ML estimates for known or invented materials.

Crystal & Symmetry & System & Functional & Remark & Result \\
\hline
NaTaSb2 & P-421m & (201) surface & ML-r2SCAN+rVV10 & - & specific surface energy 0.56 J/m^2 \\
CaGeO₃ (calcium metagermanate) & P1̄ & point defect La_Ca, Δμ at the growth limit of lowest defect ΔH_f & ML-r2SCAN with HSE06 band edges & further charges may be stable & ΔH_f (E_F = E_VBM + E_g/2) -0.61 eV \\
La₃HfTl₂Te₁₁W & Fm3̄m & - & ML-r2SCAN+rVV10 & - & estimated VBM–CBM gap 0.00 eV \\
Ga₂AsP (110) with a rhenium overlayer & - & - & ML-r²SCAN & - & interface energy E_int 1.40 J/m^2 \\
Mg₁₀TiSiO₈(BO₃)₄ & C2/m & - & ML-r²SCAN & - & hole eff. mass 9.2 m0 \\
RbLuMgSe₃ & Cmcm & - & ML-HSE06+D3 & - & ΔH_f -1.73 eV per atom \\
VSnTe2 & R-3m & - & ML-r²SCAN & - & electron-phonon resistivity at 300 K 75 μΩ-cm \\
Fm-3m CaS(100) on Pnma SnSe(100) & - & - & ML-r2SCAN+rVV10 with HSE06 band edges & - & valence band offset E_v(CaS) − E_v(SnSe) -1.12 eV \\
cubic niobium (110) on top of monoclinic SrGa₄O₇ (110) & - & - & ML-r2SCAN+rVV10 with HSE06 band edges & this method failed a lab check & n-SBH 0.23 eV \\
F-43m LiAlGe(100) on P4/nmm CaHBr(001) & - & - & ML-r2SCAN+rVV10 with HSE06 band edges & - & valence band offset E_v(LiAlGe) − E_v(CaHBr) 3.95 eV \\
VCr₂Ga₂Se₈ & R32 & at 300 kelvin & ML-r²SCAN & - & lattice contribution to thermal conductivity in the isotopically pure limit 5.7 W/(m·K) \\
melt-quenched amorphous Hf₀.₃₈Si₀.₃₆Al₀.₂₆OxNy (N/(N+O) = 0.38) & - & - & ML-r2SCAN+rVV10 & a learned potential made the glass & density (d) 5.89 g/cm³ \\
Y4In3GaO12 & P21 & (100) surface, from the bulk band edges & ML-r²SCAN & - & ionisation energy 6.16 eV \\
Li₂W₂O₇ (lithium ditungstate) & P1̄ & point defect Hᵢ & ML-r2SCAN with HSE06 band edges & further charges may be stable & (+/0) CTL above the VBM 3.66 eV \\
Ca₂RbI₅ & C2/m & (001) surface plane & ML-r²SCAN & - & ionisation energy 6.40 eV \\
Ba₈Ni₃Sn₂₁ & P3₂12 & point defect V_Ba⁰, Ba-rich & ML-r2SCAN+rVV10 & - & formation enthalpy 3.37 eV \\
Nb₂Pt₃Se₈ & Pbam & point defect Eu_Pt & ML-r2SCAN with HSE06 band edges & further charges may be stable & (+/0) CTL above the VBM 0.69 eV \\
silicon (110) with a titanium aluminide overlayer, with S segregation & - & - & ML-r²SCAN & - & interface energy E_int 0.04 J/m^2 \\
Fm-3m Li2O(111) on Pmn21 Cu2MgSiSe4(110) & - & - & ML-r2SCAN+rVV10 & this method failed a lab check & work of separation 0.40 J/m^2 \\
Cu₃VS₄ & P4̄3m & point defect Ga_V & ML-HSE & further charges may be stable & (0/-) CTL above the VBM 0.51 eV \\
YAs (yttrium arsenide) & F4̄3m & point defect Y_As & ML-HSE & further charges may be stable & (0/-) CTL above the VBM 1.75 eV \\
BaSr₃Se₂₄ & I4/mmm & (114) surface plane & ML-RPBE & - & RPBE adsorption energy of H 0.23 eV \\
ScCrO₃ (scandium chromite) & Pnma & - & ML-r2SCAN+U, with HSE06's ε∞ & - & static dielectric constant 19.6 \\
Nb3Mo2Si3C & Pmm2 & (110) surface & ML-r2SCAN+rVV10 & - & work function φ 4.56 eV \\